Output of a DFT surrogate for known or invented materials (not calculations)

Within ML-r2SCAN+rVV10, Cs2TeBr6 (space group I4/m) is found to have a Poisson ratio (ν) of 0.27.

Within ML-r2SCAN, triclinic MgIn3Bi3SbPd16 (space group #1) is found to have a Poisson ratio (ν) of 0.37.

Within ML-r2SCAN, tetragonal neodymium oxide bromide (space group #129) is found to have a Poisson ratio (ν) of 0.23.

tetragonal NbNi2 (space group #139) was studied in ML-r2SCAN, where its Poisson ratio (ν) equals 0.35.

triclinic CdV2(As2O7)2 (space group #2) was studied in ML-r2SCAN+U, where its Poisson ratio (ν) equals 0.27.

orthorhombic La5Bi4Se (space group #71) was studied in ML-r2SCAN, where its Poisson ratio (ν) equals 0.26.

Within ML-r2SCAN, orthorhombic ZrCuGe (space group #62) is found to have a Poisson ratio (ν) of 0.27.

orthorhombic TaV2Al4 (space group #60) was studied in ML-r2SCAN, where its Poisson ratio (ν) equals 0.22.

Within ML-r2SCAN+rVV10, Mg2Ge2Bi6S5O8 (space group P1) is found to have a Poisson ratio (ν) of 0.29.

Within ML-r2SCAN, rhombohedral Bi3FeO8 (space group #148) is found to have a Poisson ratio (ν) of 0.31.

monoclinic Mg2Pd4Pt3 (space group #12) was studied in ML-r2SCAN, where its Poisson ratio (ν) equals 0.34.

Within ML-r2SCAN, orthorhombic Ti4PdZnGa10 (space group #47) is found to have a Poisson ratio (ν) of 0.26.

Within ML-r2SCAN, orthorhombic CaB4S7 (space group #31) is found to have a Poisson ratio (ν) of 0.21.

Within ML-r2SCAN, tetragonal Ti9Ni4Ge (space group #140) is found to have a Poisson ratio (ν) of 0.36.

Within ML-r2SCAN, monoclinic Zn8In3 (space group #12) is found to have a Poisson ratio (ν) of 0.38.

Within ML-r2SCAN, rhombohedral VSnCN (space group #160) is found to have a Poisson ratio (ν) of 0.30.

Within ML-r2SCAN, tetragonal Ba2Co5SiB2 (space group #127) is found to have a Poisson ratio (ν) of 0.28.

Within ML-r2SCAN, YPt2B (space group Cmcm) is found to have a Poisson ratio (ν) of 0.34.

Within ML-r2SCAN, hexagonal chromium diboride (space group #191) is found to have a Poisson ratio (ν) of 0.17.

Within ML-r2SCAN, Y3Ni11Ge4 (space group P63/mmc) is found to have a Poisson ratio (ν) of 0.32.

orthorhombic Ta18Ti10Ni27Sn5 (space group #38) was studied in ML-r2SCAN, where its Poisson ratio (ν) equals 0.33.

Within ML-r2SCAN, orthorhombic ordered Sr0.5Ca0.5Ag (space group #51) is found to have a Poisson ratio (ν) of 0.31.

ZnCrO4 (space group C2/m) was studied in ML-r2SCAN, where its Poisson ratio (ν) equals 0.35.

tetragonal Mn5Si2P (space group #140) was studied in ML-r2SCAN, where its Poisson ratio (ν) equals 0.22.